Output of a DFT surrogate for known or invented materials (not simulated directly)

With ML-r²SCAN+rVV10, we obtain for orthorhombic Ge2SbSeY4 (Cmc21) a hyperbolic spectral bandwidth Δ(ħω) of 0.000 eV.
Calculations on orthorhombic Lu6S4Sb (Cmcm) with ML-r2SCAN yield a hyperbolic spectral bandwidth Δ(ħω) of 0.000 eV.
Calculations on monoclinic Bi2Ga3Ru2 (C2/m) with ML-r2SCAN yield a hyperbolic spectral bandwidth Δ(ħω) of 0.000 eV.
With ML-r2SCAN, we obtain for orthorhombic AgCu8Hf5Sc16Tc2 (Amm2) a hyperbolic spectral bandwidth Δ(ħω) of 0.000 eV.
With ML-r2SCAN, we obtain for orthorhombic IrSnTiW (Pmmm) a hyperbolic spectral bandwidth Δ(ħω) of 0.000 eV.
Calculations on La4N2Se (R-3m) with ML-r²SCAN+rVV10 yield a hyperbolic spectral bandwidth Δ(ħω) of 0.000 eV.
With ML-r2SCAN, we obtain for Rh2Si3Bi (P-3m1) a hyperbolic spectral bandwidth Δ(ħω) of 0.000 eV.
With ML-r2SCAN, we obtain for monoclinic InSiZn (C2/m) a hyperbolic spectral bandwidth Δ(ħω) of 0.000 eV.
Calculations on monoclinic AlAu7Zn2 (C2/c) with ML-r2SCAN yield a hyperbolic spectral bandwidth Δ(ħω) of 0.000 eV.
With ML-r2SCAN, we obtain for monoclinic Ce24Ga7GeS16 (C2/c) a hyperbolic spectral bandwidth Δ(ħω) of 0.000 eV.
With ML-r2SCAN, we obtain for TiRhP (P-6m2) a hyperbolic spectral bandwidth Δ(ħω) of 0.000 eV.
Calculations on orthorhombic Cu2LaNi (Cmcm) with ML-r2SCAN yield a hyperbolic spectral bandwidth Δ(ħω) of 0.000 eV.
Calculations on tetragonal AlNSc2Y (P4/mmm) with ML-r2SCAN yield a hyperbolic spectral bandwidth Δ(ħω) of 0.001 eV.
Calculations on orthorhombic AlIrO4 (Cmmm) with ML-r2SCAN yield a hyperbolic spectral bandwidth Δ(ħω) of 0.000 eV.
Calculations on tetragonal AgCa2Cr3Si4 (P-4m2) with ML-r2SCAN yield a hyperbolic spectral bandwidth Δ(ħω) of 0.001 eV.
With ML-r2SCAN, we obtain for ErRh3Sn2 (P6/mmm) a hyperbolic spectral bandwidth Δ(ħω) of 0.001 eV.